# Neural-network predictions for possibly hypothetical materials (not simulated directly)

[ML-r²SCAN+rVV10 with HSE06 band edges] film of monoclinic TaTe₂(201̄) on rhombohedral GeSb₂Te₄(0001) (remark: this method failed a lab check): barrier height Φ_Bn = 0.3 eV
[ML-r²SCAN+rVV10 with HSE06 band edges] Pm-3n Mo3Si(110) on I4/mmm Ba2ZrO4(001) (remark: this method failed a lab check): barrier height Φ_Bn = 0.6 eV
[ML-r²SCAN+rVV10 with HSE06 band edges] film of cubic ScAl₃(110) on orthorhombic AgCu₂PS₄(010) (remark: this method failed a lab check): barrier height Φ_Bn = 1.5 eV
[ML-r²SCAN+rVV10 with HSE06 band edges] Fm-3m TaC(100) on I41/amd GdVO4(100) (remark: this method failed a lab check; 4f levels left out): barrier height Φ_Bn = 0.3 eV